# Values estimated by a neural network for known or invented materials (not simulated directly)

* Sr3MnCl2F6 [R-3m]: ML-HSE06 estimated band gap 5.52 eV
* titanium [P6_3/mmc], Al in dilute solid solution: ML-r2SCAN heat of solution from its element -1.01 eV
* Mg2Er/Ge (100): ML-r2SCAN with HSE06 band edges (remark: this method failed a lab check; 4f levels left out) electron barrier 0.26 eV
* Y2CuAsSe2S2 [C2/m]: ML-r2SCAN bulk modulus 62 GPa
* junction between KxAg1−xTaO3 (x = 0.5) and K0.5Ag0.5Ta0.75Sb0.25O3, strained to CaZr0.75Ti0.25O3 (001): an ML model of a dielectric-dependent hybrid + spin-orbit coupling (remark: this method failed a lab check) electron barrier from the first layer into the second 0.13 eV
* BaTi2N3 [Immm], (001)-oriented surface: ML-RPBE adsorption energy of N by RPBE 0.60 eV
* Sr2CaZn3Cu3P6 [P2/m]: ML-r2SCAN+rVV10 formation energy -0.73 eV/atom
* Rh2TaAl [P4/mmm]: ML-r2SCAN shear modulus 116 GPa